ML-r2SCAN meta-GGA predicts that Ca4AuN2 (space group P-3) has a K_0 of 54 GPa.
ML-r2SCAN meta-GGA gives amorphous Pt51Ni25La24 oxide (remark: a learned potential made the glass) a dielectric constant κ (static) of 16.3.